Neural-network predictions for real and hypothetical materials (not first-principles results):

ML-r²SCAN+rVV10 predicts that P$\bar{3}$m1 ZrTe$_{2}$ (0001) deposited on I4/mmm Ba$_{2}$PbO$_{4}$ (001) has a minimum interfacial distance of 3.39 Å.

ML-r²SCAN+rVV10 predicts that MgCaSrAsP (space group Cmc2$_{1}$, orthorhombic) (at 300 K) has a coherence contribution to lattice thermal conductivity in percent of 3.9.

ML-r²SCAN shifted to the HSE06 gap gives HfLuSbO$_{6}$ (space group P$\bar{3}$1c, trigonal) an ordinary refractive index at 589 nm of 1.98.

ML-r²SCAN+rVV10 predicts that C9H8Po (space group P21/c) has a mean atomic volume of 10.9 Å³/atom.